Estimates for ideal, clean interfaces

Compound	Theory	Remark	Work of separation (WoS) [J/m²]
Pm-3m ScPt3(111) on Fm-3m Ag(111)	surrogate r2SCAN+rVV10	-	3.05
film of cubic YZn(111) on orthorhombic Ti3B4(001)	surrogate r2SCAN+rVV10	-	2.55
film of trigonal Te(10-10) on rhombohedral Ca2PI(10-14)	surrogate r2SCAN+rVV10	-	0.62
film of hcp Lu(10-10) on scheelite-type HfGeO4(001)	surrogate r2SCAN+rVV10	this method failed a lab check: work of separation	3.57
film of hexagonal InN(11-20) on tetragonal AlGaAs2(100) [zincblende (110)]	surrogate r2SCAN+rVV10	-	1.6
Fm-3m Au(100) on F-43m BeTe(100)	surrogate r2SCAN+rVV10	this method failed a lab check: work of separation	1.37
film of tetragonal TiAl(101) on hexagonal Zr(10-11)	surrogate r2SCAN+rVV10	-	3.47
film of orthorhombic AuSn4(010) on orthorhombic LaRh(010)	surrogate r2SCAN+rVV10	-	1.98